## ZnAg<sub>2</sub>Nb<sub>3</sub> [P4/mmm, tetragonal]
ML-DFT (r2SCAN) results
E<sub>f</sub>: 0.05 eV atom⁻¹

## La2FeN2 [I4/mmm]
ML-DFT (r2SCAN) results
ρ(300 K): 51 μΩ cm

## KGaSe<sub>2</sub>O<sub>8</sub> [C2/m, monoclinic], (010) slab, from the bulk band edges
ML-DFT (r2SCAN) results
valence band maximum below the vacuum level: 8.90 eV

## RuTaAs [F-43m, cubic], Si replacing As (Si<sub>As</sub>), at the defect's most favorable μ limit
ML-r2SCAN with HSE06 band edges results
remark: further charges may be stable
defect formation energy E^f for a mid-gap Fermi level: 0.63 eV

## Ca2Ta2Si [C2/c], neutral Si vacancy, Si-rich
ML-DFT (r2SCAN) results
defect formation energy: 3.50 eV

## amorphous Ni77Ta14Y9 oxide
ML-r2SCAN+rVV10 results
remark: a learned potential made the glass
dens.: 6.40 g/cm3

## Pt<sub>2</sub>Ge on top of AlN (0001)
ML-r2SCAN with HSE06 band edges results
remark: this method failed a lab check
n-type Schottky barrier height: 3.07 eV

## FeSrN [R-3m, rhombohedral]
ML-DFT (r2SCAN) results
E<sub>f</sub>: -0.53 eV atom⁻¹

## amorphous Ta<sub>0.31</sub>Sc<sub>0.31</sub>Sr<sub>0.19</sub>Al<sub>0.19</sub>O<sub>1.143</sub>N<sub>0.381</sub>
ML-r2SCAN+rVV10 results
remark: a learned potential made the glass
E: 110 GPa

## amorphous Al56P44 oxynitride with 15% N
ML-DFT (r2SCAN) results
remark: a learned potential made the glass
ε<sub>s</sub>: 6.44

## a-SiTaScOxNy (Si:Ta:Sc = 59:38:3, O:N = 69:31)
ML-DFT (r2SCAN) results
remark: a learned potential made the glass
energy of formation: -2.26 eV atom⁻¹

## GaAs<sub>1−x</sub>Sb<sub>x</sub> (x = 0.875)–Al<sub>0.5</sub>Ga<sub>0.5</sub>As<sub>0.25</sub>Sb<sub>0.75</sub> heterointerface (substrate: InP(110))
ML-HSE06 with spin–orbit coupling results
remark: this method failed a lab check
conduction band lineup (Al<sub>0.5</sub>Ga<sub>0.5</sub>As<sub>0.25</sub>Sb<sub>0.75</sub> measured from GaAs<sub>0.125</sub>Sb<sub>0.875</sub>): 0.14 eV